compound & symmetry & case & functional & result \\
\hline
rhombohedral Sr₃Bi₂Se₆ & R3̄m, #166 & (0001) surface & ML-r2SCAN+rVV10 & valence band maximum below the vacuum level 6.4 eV \\
tetragonal RuPt₉Sn₂ & P4/mmm, #123 & - & ML-DFT (r2SCAN) & free-carrier plasma frequency 2.7 eV \\
orthorhombic In₂XeF₈ & Imm2, #44 & - & ML-DFT (r2SCAN) & hole effective mass mp* 7 m₀ \\
monoclinic ScGa₃O₃ & C2/m, #12 & - & ML-DFT (r2SCAN) & predicted bandgap 0.0 eV \\
hexagonal La₃MnSb₅ & P6₃/mcm, #193 & - & ML-r2SCAN+rVV10 & G 31 GPa \\
melt-quenched amorphous 90.7SiO₂-9.3Sc₂O₃ (mol%) & - & - & an ML model of a learned potential & mass density (ρ) 2.4 g/cm³ \\
triclinic RaCo₂SbF₈ & P1̄, #2 & - & ML-r2SCAN+U & K0 51 GPa \\
Sc2Te3Se & I-4 & (121) surface & ML-DFT (r2SCAN) & surface formation energy 0.2 J/m2 \\
cubic Cd₃ZnTe₄ & P4̄3m, #215 & - & ML-r2SCAN and r2SCAN+rVV10 & clamped-ion dielectric permittivity ε(∞) 7.6 \\
Cu3AlGeS5 & P1 & (011) surface, from the bulk band edges & ML-r2SCAN+rVV10 & valence band maximum below the vacuum level 5.3 eV \\
face-centered cubic aluminum & - & dilute-limit Ba incorporation & ML-DFT (r2SCAN) & dissolution energy from the elemental solute 3.2 eV \\
monoclinic Pd₈PtIn₂ & C2/m, #12 & (101̄) surface & ML-RPBE & energy of adsorption of OH (GGA-RPBE) 0.6 eV \\